| Compound | Space group | System | Theory | Remark | Result |
|---|---|---|---|---|---|
| monolayer MoSSe (S side down) on TiC(100) | - | - | ML-r2SCAN+rVV10 with HSE06 band edges | this method failed a lab check | electron barrier 0.4 eV |
| WRuRhPt(101) surface | Pmmm, no. 47 | - | ML-DFT (r2SCAN) | - | work function 4.7 eV |
| KCo2Si2 | I4/mmm, no. 139 | - | ML-DFT (r2SCAN) | - | estimated band gap 0.0 eV |
| wurtz-kesterite Ag2CdSnS4 | - | indium at the cadmium position (In_Cd) | ML-r2SCAN+rVV10 with HSE06 band edges | further charges may be stable | transition level above valence band (+1/0) 1.6 eV |